Within ML-r2SCAN with HSE06's shift, a-As20Ge18Te62 (remark: a learned potential made the glass; this method failed a lab check) is found to have an estimated Tauc gap of 0.7 eV.
Within ML-r²SCAN, amorphous Cr96Al4 oxide (remark: a learned potential made the glass) is found to have a static dielectric constant of 11.
Within ML-r2SCAN+rVV10, I4/mmm Pt2Si(112) on Pnma YScO3(001) (remark: this method failed a lab check) is found to have a work of separation of 1.8 J/m².
Y5Ta3Hg8 (space group R-3m) was studied in ML-GGA-PBEsol, where its shear modulus equals 32 GPa.
monoclinic Co2Y12La5GeSb6 (space group C2/m, #12) was studied in ML-r2SCAN+rVV10, where its estimated band gap equals 0.0 eV.
rhombohedral Ir6Co3Mn6Se8 (space group R-3, #148) was studied in ML-r²SCAN, where its estimated band gap equals 0.0 eV.
Within ML-GGA-PBEsol, the (11-23) surface of Ge3O (space group R-3c) is found to have a work function of 4.7 eV.
Within ML-HSE, tetragonal Y2GeO2 (space group I4/mmm, #139) is found to have an estimated band gap of 0.0 eV.